These calculated values have been blurred a little, so none is exact

The C–Li complex (C$_\text{Si}$–Li$_\text{i}$) in alpha-quartz silica was studied in approximate HSE06 (remark: C_Si–Li_i can rearrange into a lower defect; some electrons of C_Si(-2) may be the host's own; the host may rearrange around C_Si(-2); the host may rearrange around Li_i(-1)), where its binding energy (positive if they attract) (Fermi level at the conduction band's bottom) equals 1.7 eV. Within approximate HSE06, Mg on Hf's site next to Sn on Hf's site in monoclinic HfO2 in P21/c is found to have a transition level below conduction band (-2/-4) of 0.74 eV. Within approximate HSE06, Ca on Al's site next to Sc on Al's site in wurtzite AlN in P63mc is found to have a binding energy (positive if they attract) (Ca_Al(-1) + Sc_Al(0) → Ca_Al–Sc_Al(-1)) of -0.06 eV. Within approximate HSE06, the Ga–Si complex (Ga$_\text{As}$–Si$_\text{As}$) in GaAs (gallium arsenide) is found to have a binding energy (positive if they attract) (Ga_As(0) + Si_As(-1) → Ga_As–Si_As(-1)) of 0.01 eV. The Ti–vacancy complex (Ti$_\text{Hf}$–V$_\text{Hf}$) in hafnon (hafnium silicate) was studied in approximate HSE06 (remark: Ti_Hf–v_Hf(-5) may not be converged; v_Hf(-4) may not be converged), where its binding energy (positive if they attract) (Ti_Hf(-1) + v_Hf(-4) → Ti_Hf–v_Hf(-5)) equals -0.9 eV. Si on B's site next to interstitial H in h-BN in P63/mmc was studied in approximate HSE06, where its binding energy (positive if they attract) (between neutral defects) equals 3.92 eV. Cu migration by the interstitial mechanism in LaAlO3 in R-3c (rhombohedral, charge +1) was studied in approximate r²SCAN, where its migration barrier (in all three dimensions) equals 1.39 eV. Mo on W's site next to N on S's site in 2H-WS2 in P63/mmc was studied in approximate HSE06, where its binding energy (positive if they attract) (between neutral defects) equals -0.1 eV. Within approximate HSE06, the Mg–W complex (Mg$_\text{Hf}$–W$_\text{Hf}$) in monoclinic ordered Hf$_{0.5}$Zr$_{0.5}$O$_{2}$ in Pc (compositionally ordered alloy) (remark: some electrons of Mg_Hf–W_Hf(-6) may be the host's own; Mg_Hf–W_Hf(-6) may not be converged; some electrons of W_Hf(-4) may be the host's own) is found to have a binding energy (positive if they attract) (Mg_Hf(-2) + W_Hf(-4) → Mg_Hf–W_Hf(-6)) of -0.2 eV. The Ge–Te complex (Ge$_\text{Si}$–Te$_\text{Si}$) in Si (silicon) was studied in approximate HSE06, where its binding energy (positive if they attract) (Ge_Si(0) + Te_Si(0) → Ge_Si–Te_Si(0)) equals -0.01 eV. Within approximate HSE06, the Ge–N complex (Ge$_\text{Ga}$–N$_\text{i}$) in GaN (gallium nitride) is found to have a binding energy (positive if they attract) (Fermi level at the conduction band's bottom) of 0.93 eV. Within approximate HSE06, Pt hopping between interstitial positions in rhombohedral YOF (yttrium oxyfluoride) in R$\bar{3}$m (rhombohedral, neutral) is found to have a migration barrier (within the (0 0 1) plane) of 1.48 eV. Pd hopping between interstitial positions in cubic BAs (boron arsenide) in F$\bar{4}$3m (zinc-blende, neutral) was studied in approximate r²SCAN, where its migration barrier (in all three dimensions) equals 0.92 eV. Within approximate HSE06, the Fe–N complex (Fe$_\text{Ga}$–N$_\text{O}$) in monoclinic gallium(III) oxide is found to have a binding energy (positive if they attract) (Fe_Ga(0) + N_O(0) → Fe_Ga–N_O(0)) of 0 eV. The In–vacancy complex (In$_\text{Cd}$–V$_\text{Te}$) in CdTe (cadmium telluride) was studied in approximate HSE06, where its binding energy (positive if they attract) (In_Cd(+1) + v_Te(0) → In_Cd–v_Te(+1)) equals 0.56 eV. Within approximate HSE06, Ge on Si's site next to interstitial C in 4H-SiC in P63mc is found to have a transition level above valence band (+1/0) of 1.61 eV.